crystal & space group & method & estimated electronic band gap [eV] \\
\hline
lutetium vanadium oxide (LuV$_{3}$O$_{9}$) & C2/c & ML-r²SCAN & 3.04 \\